Predictions of a model fitted to DFT for real and hypothetical materials

At the ML-r²SCAN level, Li2O10Sr4 (space group C2/m, #12) shows an εs of 11.
According to ML-r2SCAN and r2SCAN+rVV10, BrH2O2Ru (space group P2_1/m, #11) has an εs of 9.
According to ML-r²SCAN, BrLi4Na3O3 (space group P2_1/m, #11) has an εs of 10.
At the ML-r2SCAN+rVV10 level, Na4Li2Cd2Pb4O9 (space group P3121) shows an εs of 13.